Surrogate-model predictions

{"formula": "Pm-3m VRh3(111) on P63/mmc Mo2GaC(0001)", "xc": "ML-estimated r2SCAN+rVV10", "work of separation (WoS) [J/m²]": 5.48}
{"formula": "ZrGeTe₄(010) on a CdSnP₂(110) substrate", "xc": "ML-estimated r2SCAN+rVV10", "work of separation (WoS) [J/m²]": 0.3}
{"formula": "Sn(101) on a Bi₂O₂Se(101) substrate", "xc": "ML-estimated r2SCAN+rVV10", "remark": "this method failed a lab check: work of separation", "work of separation (WoS) [J/m²]": 0.62}
{"formula": "Fm-3m NiSi2(111) on Pnma SnS(100)", "xc": "ML-estimated r2SCAN+rVV10", "remark": "this method failed a lab check: work of separation", "work of separation (WoS) [J/m²]": 0.66}
{"formula": "Ce(001) on top of rock salt-structured TaN(001)", "xc": "ML-estimated r2SCAN+rVV10", "remark": "this method has passed no lab check, and failed one on pairs that react", "interfacial cleavage energy [J/m²]": 2.19}
{"formula": "Cu(111) on a BeSe(100) substrate", "xc": "ML-estimated r2SCAN+rVV10", "remark": "this method failed a lab check: work of separation", "work of separation (WoS) [J/m²]": 1.26}
{"formula": "ScPt(110) on a SrMg₂Sb₂(101̄1) substrate", "xc": "ML-estimated r2SCAN+rVV10", "remark": "this method failed a lab check: work of separation", "work of separation (WoS) [J/m²]": 1.35}
{"formula": "MgCu₂(100) on an In(110) substrate", "xc": "ML-estimated r2SCAN+rVV10", "work of separation (WoS) [J/m²]": 2.12}
{"formula": "Ce(001) on top of Al-ended Nb₂AlC(0001)", "xc": "ML-estimated r2SCAN+rVV10", "remark": "this method has passed no lab check, and failed one on pairs that react", "interfacial cleavage energy [J/m²]": 2.66}
{"formula": "cubic La(111) on a PbTi₃O₇(001) substrate", "xc": "ML-estimated r2SCAN+rVV10", "remark": "this method failed a lab check: work of separation", "work of separation (WoS) [J/m²]": 2.64}
{"formula": "ZrN(100) on a SrHfO₃(001) substrate", "xc": "ML-estimated r2SCAN+rVV10", "remark": "this method failed a lab check: work of separation", "work of separation (WoS) [J/m²]": 1.81}
{"formula": "Pm-3m RuAl(100) on I4/mmm Cs2HgO2(110)", "xc": "ML-estimated r2SCAN+rVV10", "remark": "this method failed a lab check: work of separation", "work of separation (WoS) [J/m²]": 1.59}
{"formula": "NdCd(110) on a CaBr₂(110) substrate", "xc": "ML-estimated r2SCAN+rVV10", "remark": "this method failed a lab check: work of separation", "work of separation (WoS) [J/m²]": 0.48}
{"formula": "Os(0001) on top of LiCl(001)", "xc": "ML-estimated r2SCAN+rVV10", "remark": "this method failed a lab check: a work of adhesion's change between two substrates", "interfacial cleavage energy [J/m²]": 0.44}
{"formula": "Pt₂Si(101) on an InS(010) substrate", "xc": "ML-estimated r2SCAN+rVV10", "remark": "this method failed a lab check: work of separation", "work of separation (WoS) [J/m²]": 1.43}
{"formula": "hexagonal La(0001) on a Cu₃Sn(100) substrate", "xc": "ML-estimated r2SCAN+rVV10", "work of separation (WoS) [J/m²]": 2.34}